Task: estimate the ML-DFT-r2SCAN result for K2O4Te (Pbcn) (temp. 300 K).
Answer: median relaxation time τ of the heat carriers 1.6 ps

Task: estimate the ML-r2SCAN+rVV10 result for Cl9Cs3Sc2 (P-3) (temp. 300 K).
Answer: median relaxation time τ of the heat carriers 6 ps

Q: What does ML-r2SCAN+U give for CrFeO4Zn spinel (Imma) (temp. 300 K)?
A: The median relaxation time τ of the heat carriers is 45 ps.

Task: estimate the ML-DFT-r2SCAN result for CLi2Mg (P-43m) (temp. 300 K).
Answer: median relaxation time τ of the heat carriers 2.1 ps

Q: What does ML-DFT-r2SCAN give for CsLiTiO3 (C2/c) (at 300 K)?
A: The median relaxation time τ of the heat carriers is 2.8 ps.

Task: estimate the ML-r2SCAN+rVV10 result for CdCu2SSnTe3 (Cm) (temp. 300 K).
Answer: median relaxation time τ of the heat carriers 54 ps

Q: What does ML-r2SCAN+U give for Ba3MgMnO24Sr12Tc3 (P-1) (temp. 300 K)?
A: The median relaxation time τ of the heat carriers is 9 ps.

Q: What does ML-DFT-r2SCAN give for Al2GeLi2S6 (Fdd2) (temp. 300 K)?
A: The median relaxation time τ of the heat carriers is 7 ps.

Task: estimate the ML-DFT-r2SCAN result for RbNaLi6Si8O20 (P2/m) (at 300 K).
Answer: median relaxation time τ of the heat carriers 4.0 ps

Task: estimate the ML-DFT-r2SCAN result for Gd3O6Y (P-1) (temp. 300 K).
Answer: median relaxation time τ of the heat carriers 27 ps

Task: estimate the ML-DFT-r2SCAN result for AsHfO5Tl (Pna21) (temp. 300 K).
Answer: median relaxation time τ of the heat carriers 1.3 ps

Q: What does ML-r2SCAN+rVV10 give for PS4Y (Cmc21) (temp. 300 K)?
A: The median relaxation time τ of the heat carriers is 13 ps.

Task: estimate the ML-DFT-r2SCAN result for Co2O5Rb5Sn (R3) (temp. 300 K).
Answer: median relaxation time τ of the heat carriers 5 ps

Task: estimate the ML-DFT-r2SCAN result for BaO14P4Y2 (P-1) (temp. 300 K).
Answer: median relaxation time τ of the heat carriers 3.7 ps

Task: estimate the ML-DFT-r2SCAN result for InLiPdZr (F-43m) (temp. 300 K).
Answer: median relaxation time τ of the heat carriers 12 ps

Q: What does ML-r2SCAN+U give for K14Mn2O9 (P-3) (temp. 300 K)?
A: The median relaxation time τ of the heat carriers is 10 ps.

Task: estimate the ML-r2SCAN+rVV10 result for RbErZnSe3 (Cmcm) (at 300 K).
Answer: median relaxation time τ of the heat carriers 10 ps

Task: estimate the ML-DFT-r2SCAN result for K2Mo2O7 (Cmce) (temp. 300 K).
Answer: median relaxation time τ of the heat carriers 2.2 ps

Task: estimate the ML-r2SCAN+rVV10 result for SnTePbSe8 (Pnma) (at 300 K).
Answer: median relaxation time τ of the heat carriers 7 ps

Task: estimate the ML-DFT-r2SCAN result for RbNaNdTaO5 (P4/nmm) (at 300 K).
Answer: median relaxation time τ of the heat carriers 11 ps

Task: estimate the ML-r2SCAN+rVV10 result for Br2Ni2O4Sr3 (I4/mmm) (temp. 300 K).
Answer: median relaxation time τ of the heat carriers 6 ps

Q: What does ML-DFT-r2SCAN give for AsIrTe (P213) (temp. 300 K)?
A: The median relaxation time τ of the heat carriers is 39 ps.

Q: What does ML-DFT-r2SCAN give for S2Sm (P21/c) (temp. 300 K)?
A: The median relaxation time τ of the heat carriers is 9 ps.

Task: estimate the ML-DFT-r2SCAN result for CuO2Ra (Pnma) (temp. 300 K).
Answer: median relaxation time τ of the heat carriers 13 ps

Q: What does ML-DFT-r2SCAN give for HfSnO4 (Pbca) (at 300 K)?
A: The median relaxation time τ of the heat carriers is 24 ps.

Task: estimate the ML-DFT-r2SCAN result for C14H14N4O6 (R3c) (temp. 300 K).
Answer: median relaxation time τ of the heat carriers 4 ps

Q: What does ML-DFT-r2SCAN give for Ca5O15Ta4 (P-3m1) (temp. 300 K)?
A: The median relaxation time τ of the heat carriers is 3.5 ps.

Q: What does ML-DFT-r2SCAN give for LaO3Y (P21/m) (temp. 300 K)?
A: The median relaxation time τ of the heat carriers is 16 ps.

Task: estimate the ML-r2SCAN+rVV10 result for Ba2GaScTe5 (Cmc21) (temp. 300 K).
Answer: median relaxation time τ of the heat carriers 13 ps

Task: estimate the ML-r2SCAN+rVV10 result for Ag4InNbS2Te4 (P-3) (temp. 300 K).
Answer: median relaxation time τ of the heat carriers 11 ps

Q: What does ML-DFT-r2SCAN give for AgAs3BiNa (P21/m) (temp. 300 K)?
A: The median relaxation time τ of the heat carriers is 9 ps.

Q: What does ML-DFT-r2SCAN give for AsO4Sm (Cm) (temp. 300 K)?
A: The median relaxation time τ of the heat carriers is 11 ps.